ML-r2SCAN+rVV10 with HSE06 band edges predicts that a film of MoP (0001) (P-6m2) on Cs2PbCl6 (100) (Fm-3m) (remark: this method failed a lab check) has an n-type SBH of 0.50 eV.

ML-r2SCAN+rVV10 with HSE06 band edges gives a film of Zn (0001) (P63/mmc) on GaN (110) (F-43m) (remark: this method failed a lab check) an n-type SBH of 0.85 eV.

ML-r2SCAN+rVV10 with HSE06 band edges predicts that a film of MoC (10-10) (P-6m2) on LiF (100) (Fm-3m) (remark: this method failed a lab check) has an n-type SBH of 5.58 eV.

ML-r2SCAN+rVV10 with HSE06 band edges predicts that a film of ZrSi2 (010) (Cmcm) on GaN (110) (F-43m) (remark: this method failed a lab check) has an n-type SBH of 0.67 eV.

ML-r2SCAN+rVV10 with HSE06 band edges gives P63/mmc Re(10-10) on P63/mmc BaAgP(0001), fit 2 (remark: this method failed a lab check) an n-type SBH of 0.77 eV.

ML-r2SCAN+rVV10 with HSE06 band edges gives a film of Zr (0001) (P63/mmc) on Ba3P4 (010) (Fdd2) (remark: this method failed a lab check) an n-type SBH of 0.33 eV.

ML-r2SCAN+rVV10 with HSE06 band edges predicts that a film of YSi2 (001) (I41/amd) on SrHfO3 (010) (Pnma) (remark: this method failed a lab check) has an n-type SBH of 2.04 eV.

ML-r2SCAN+rVV10 with HSE06 band edges predicts that Fm-3m Au(110) on P6322 CaTa4O11(11-20) (remark: this method failed a lab check) has an n-type SBH of 1.99 eV.

ML-r2SCAN+rVV10 with HSE06 band edges predicts that a film of W (100) (Pm-3n) on AlF3 (01-12) (R-3c), coincidence cell 2 (remark: this method failed a lab check) has an n-type SBH of 3.00 eV.

ML-r2SCAN+rVV10 with HSE06 band edges gives a film of TiC (100) (Fm-3m) on CaS (100) (Fm-3m) (remark: this method failed a lab check) an n-type SBH of 1.87 eV.

ML-r2SCAN+rVV10 with HSE06 band edges predicts that a film of Pt (100) (Fm-3m) on SrF2 (110) (Fm-3m), coincidence cell 3 (remark: this method failed a lab check) has an n-type SBH of 4.44 eV.

ML-r2SCAN+rVV10 with HSE06 band edges predicts that a film of VP (10-10) (P63/mmc) on Nb2Se9 (001) (P-1) (remark: this method failed a lab check) has an n-type SBH of 0.68 eV.